Estimates for ideal, clean interfaces

SrS(100) covered by Pd2Ge(10-10) / ML-predicted r²SCAN+rVV10 (remark: this method failed a lab check: work of separation) / work of separation: 0.99 J/m²
HfSi(001) covered by LaCd(100) / ML-predicted r²SCAN+rVV10 / work of separation: 2.24 J/m²
Ir(100) covered by AlB2(10-11) / ML-predicted r²SCAN+rVV10 / work of separation: 5.06 J/m²
P4/nmm InBi(001) on Fd-3m Gd2Ti2O7(100) / ML-predicted r²SCAN+rVV10 (remark: this method failed a lab check: work of separation) / work of separation: 0.51 J/m²